Surrogate-model predictions

4H-SiC (space group P63mc), O on Si's site next to interstitial Cu / ML-predicted HSE06 / binding energy (positive if they attract) (O_Si(0) + Cu_i(0) → O_Si–Cu_i(0)) 2.19 eV
alpha-Al2O3 (space group R-3c), Ge on Al's site next to interstitial Cl / ML-HSE06 / binding energy (positive if they attract) (between neutral defects) 2.31 eV
beta-Ga2O3 (space group C2/m), La on Ga's site next to Mg on Ga's site / ML-HSE06 / binding energy (positive if they attract) (between neutral defects) 0.38 eV
bixbyite diindium trioxide (space group Ia-3), substitutional Na impurity at the In site neighboring a substitutional Mg impurity at the In site / surrogate HSE06 / binding energy (positive if they attract) (Mg_In(-1) + Na_In(0) → Mg_In–Na_In(-1)) 0.9 eV
indium monophosphide, substitutional Mn impurity at the In site neighboring a substitutional Be impurity at the In site / ML-predicted HSE06 / binding energy (positive if they attract) (Be_In(-1) + Mn_In(+1) → Be_In–Mn_In(0)) 0.3 eV
alpha-quartz silicon(IV) oxide (space group P3₂21), substitutional Fe impurity at the Si site neighboring a substitutional Al impurity at the Si site / ML-predicted HSE06 / binding energy (positive if they attract) (Al_Si(0) + Fe_Si(+1) → Al_Si–Fe_Si(+1)) 0.57 eV
germanium, N in an interstitial position neighboring substitutional P / ML-predicted HSE06 / binding energy (positive if they attract) (P_Ge(+1) + N_i(0) → P_Ge–N_i(+1)) 0.42 eV
monoclinic zirconium(IV) oxide (space group P2₁/c), substitutional F impurity at the O site neighboring a substitutional Be impurity at the Zr site / ML-predicted HSE06 / binding energy (positive if they attract) (Be_Zr(0) + F_O(+1) → Be_Zr–F_O(+1)) 0.57 eV
wurtzite AlN (space group P63mc), As on N's site next to Sr on Al's site / surrogate HSE06 / binding energy (positive if they attract) (As_N(+1) + Sr_Al(-1) → As_N–Sr_Al(0)) 0.95 eV
monoclinic hafnium(IV) oxide (space group P2₁/c), vacancy on the Hf sublattice neighboring a substitutional Mo impurity at the Hf site / surrogate HSE06 / binding energy (positive if they attract) (between neutral defects) 2.95 eV
gallium mononitride, native N interstitial neighboring a substitutional Ni impurity at the Ga site / estimated HSE06 / binding energy (positive if they attract) (between neutral defects) 2.35 eV